Surrogate-model predictions

Compound, System, Theory, Result
sinoite (Si2N2O), nearest-neighbor Sb_{Si}–Vac_{O} pair, ML-estimated HSE, binding energy (positive if they attract) (Sb_Si(-1) + v_O(0) → Sb_Si–v_O(-1)) 2.26 eV
Ge-I, nearest-neighbor F_{i}–N_{i} pair, ML-estimated HSE, binding energy (positive if they attract) (Fermi level at the conduction band's bottom) 0.64 eV